Machine-learning estimates for possibly hypothetical materials

YWSn in P4/nmm
functional: ML-r2SCAN
elastic constant C33: 184 GPa

MgIrGaIn in P4mm
functional: ML-r2SCAN
elastic constant C33: 95 GPa

TbFe4B in P6/mmm
functional: ML-r2SCAN
elastic constant C33: 286 GPa

CoCu6Ni9AgRh3 in P1
functional: ML-r2SCAN
elastic constant C33: 295 GPa

Al8Ga35Sn8Pd5 in P42/mcm
functional: ML-r2SCAN
elastic constant C33: 122 GPa

Sr₂CaBi₂ in Cmc2₁
functional: ML-r2SCAN+rVV10
elastic constant C33: 34 GPa

Mo₄VO₇ in Cmcm
functional: ML-r2SCAN+U
elastic constant C33: 316 GPa

CaMg₂Al₉ in P6/mmm
functional: ML-r2SCAN
elastic constant C33: 104 GPa

Sc₃Ni₈Ge in R3m
functional: ML-r2SCAN
elastic constant C33: 267 GPa

Ca2CoSbO6 in P21/c
functional: ML-r2SCAN+U
elastic constant C33: 282 GPa

La₂CoNiSi₄ in Amm2
functional: ML-r2SCAN
elastic constant C33: 187 GPa

Pt₂NiAl in P4/mmm
functional: ML-r2SCAN+rVV10
elastic constant C33: 325 GPa

La3Hf2Cd2ReGe4Rh3 in R3m
functional: ML-r2SCAN
elastic constant C33: 161 GPa

NdGaN₂ in P2₁/c
functional: ML-r2SCAN
elastic constant C33: 244 GPa

MgZr₁₂Ni₆As₆ in P6̄2m
functional: ML-r2SCAN
elastic constant C33: 198 GPa

AgMgInTe₃ in Cm
functional: ML-r2SCAN+rVV10
elastic constant C33: 58 GPa